Machine-learning estimates, not calculations

We ran ML-estimated r2SCAN+rVV10 on HfMo2 (111) (Fd-3m) grown on KCl (100) (Fm-3m) (remark: this method failed a lab check: work of separation) and found that its separation work is 0.7 J m-2.
We ran ML-estimated r2SCAN+rVV10 on CoB (001) (Pnma) grown on Ru (10-10) (P63/mmc) and found that its separation work is 5.1 J m-2.
We ran ML-estimated r2SCAN+rVV10 on FeB (001) (Pnma) grown on WC (10-11) (P-6m2) and found that its separation work is 4 J m-2.
We ran ML-estimated r2SCAN+rVV10 on TiB (001) (Pnma) grown on Nb2Se (001) (C2/m) and found that its separation work is 2.4 J m-2.